Surrogate-model predictions

R-3m NaN3(01-12) on Pa-3 FeS2(100)
functional: ML-r²SCAN+rVV10
work of interfacial separation: 0.49 J m⁻²

NbAs$_2$(20$\bar{1}$)/BiO$_2$(11$\bar{1}$)
functional: ML-r²SCAN+rVV10
remark: this method failed a lab check: work of separation
work of interfacial separation: 1.49 J m⁻²

In(110)/Ti(10$\bar{1}$0)
functional: ML-r²SCAN+rVV10
work of interfacial separation: 2.76 J m⁻²

SnNb$_2$O$_6$(100)/PtF$_4$(100)
functional: ML-r²SCAN+rVV10
work of interfacial separation: 1.47 J m⁻²

TaO$_2$(101)/SiO$_2$(101) [I$\bar{4}$2d]
functional: ML-r²SCAN+rVV10
remark: this method failed a lab check: work of separation
work of interfacial separation: 2.7 J m⁻²

Ti$_5$Te$_4$(100)/In(101)
functional: ML-r²SCAN+rVV10
work of interfacial separation: 0.51 J m⁻²

LaRu$_2$(100)/orthorhombic perovskite BaTiO$_3$(100)
functional: ML-r²SCAN+rVV10
remark: this method failed a lab check: work of separation
work of interfacial separation: 2.59 J m⁻²

IrO$_2$(100)/t-HfO$_2$(001)
functional: ML-r²SCAN+rVV10
remark: this method failed a lab check: work of separation
work of interfacial separation: 2.48 J m⁻²

hexagonal GaN(11$\bar{2}$0)/BaSiN$_2$(010)
functional: ML-r²SCAN+rVV10
work of interfacial separation: 0.6 J m⁻²

WB(001)/BaMg$_2$Sb$_2$(10$\bar{1}$1)
functional: ML-r²SCAN+rVV10
remark: this method failed a lab check: work of separation
work of interfacial separation: 1.1 J m⁻²

Pa(110)/PtGe$_2$(110)
functional: ML-r²SCAN+rVV10
work of interfacial separation: 3.05 J m⁻²

MgSc$_2$S$_4$(110)/Mg$_3$Nb$_6$O$_{11}$(11$\bar{2}$0)
functional: ML-r²SCAN+rVV10
work of interfacial separation: 2.09 J m⁻²

TiGe$_2$(010)/TaN(11$\bar{2}$0) [P$\bar{6}$m2]
functional: ML-r²SCAN+rVV10
work of interfacial separation: 2.85 J m⁻²

BaAg$_5$(11$\bar{2}$1)/LiPb(11$\bar{2}$0)
functional: ML-r²SCAN+rVV10
work of interfacial separation: 1.11 J m⁻²

Sr$_3$P$_2$O$_8$(0001)/BeO(0001)A
functional: ML-r²SCAN+rVV10
work of interfacial separation: 2.29 J m⁻²

YbHg(100)/LaCuO$_3$(01$\bar{1}$2)
functional: ML-r²SCAN+rVV10
work of interfacial separation: 6.93 J m⁻²